* LiAgS4O14 (P-1): ML-r²SCAN elastic shear modulus 10.7 GPa
* Ti with Pd in solid solution (500 K): ML-r²SCAN free energy of grain boundary segregation -0.33 eV
* NbZnGa2 (I4/mmm): ML-r²SCAN estimated bandgap 0.00 eV
* RbNiScF6 (Imma): ML-HSE06 estimated bandgap 6.07 eV
* Sr8Mg3SbP5S2 (Fd-3m): ML-r2SCAN+rVV10 electron effective mass m* 0.43 m₀
* BaGa2Cu4Ag4Se10 (C2/m): ML-r²SCAN plasma frequency 1.84 eV
* titanium monoselenide/diamond(100) Schottky contact: ML-r²SCAN interfacial energy per unit area (γ_int) 3.92 J/m²
* ordered LiBe2In2.5Al2.5Si4As12 (P1): ML-HSE06 estimated bandgap 1.72 eV